Surrogate-model predictions

Crystal; System; Theory; Remark; Location of ε(+1/0) above the valence band edge [eV]
4H-SiC; complex of the In-on-Si substitution and Si at a site normally held by C at nearest-neighbour separation; surrogate HSE06; shallow levels aren't counted; 0.78